Estimates, from a fitted model

Columns: ML-estimated highest Raman-active frequency [cm⁻¹]; ML-estimated heat of formation [eV/atom]; ML-estimated modulus of rigidity [gigapascals]; ML-estimated Debye temperature [K]
BaAl2P2 (P63/mmc) = 451 -0.92 39 370
Cs4Yb2AuSe2Cl9 = 322 -2.00 9 140
Dy2CuMoS7 = 432 -1.37 30 280
RuSb6Br10 (P-1) = 243 -0.56 9 140
ScTiB3O8 = 1340 -3.04 90 730
SrCu2TeO6 = 782 -1.59 46 380
SbIO4F4 = 1005 -1.34 18 250
ZnRuN2 = 716 0.04 73 430
RbCr(SiO3)2 = 1060 -2.82 59 550
Nd6Ti3S14 = 368 -2.08 41 330
cubic CeNi3C (Pm-3m) = 544 -0.40 54 290
Mo(AsO3)2 = 958 -1.61 26 320
Hg0.41Zn0.59Se = 232 -0.58 22 200
SmScSi2O7 = 1077 -3.55 66 560
Ga1.8Ag0.2Se2.5 = 298 -0.74 21 230
YCl2.98F0.02 = 308 -2.63 9 200